Estimates for ideal, clean interfaces

Calculations on P63/mmc Ti(0001) on R-3m NaHoS2(10-11) with ML-estimated r2SCAN+rVV10 (remark: this method failed a lab check: work of separation) yield a work of separation W_sep of 1.82 J/m2.

Calculations on Pm-3m BaNbO3(110) on Fm-3m PtSn2(111) with ML-estimated r2SCAN+rVV10 yield a work of separation W_sep of 0.9 J/m2.

Calculations on the interface between Zn (0001) and Ni2Si (101) (Co2Si type) with ML-estimated r2SCAN+rVV10 (remark: this method has passed no lab check, and failed one on pairs that react) yield a work of separation W_sep of 2.43 J/m2.

Calculations on the R-3c Zr3O (0001)/Pnna BiNbO4 (010) interface with ML-estimated r2SCAN+rVV10 (remark: this method failed a lab check: work of separation) yield a work of separation W_sep of 2.14 J/m2.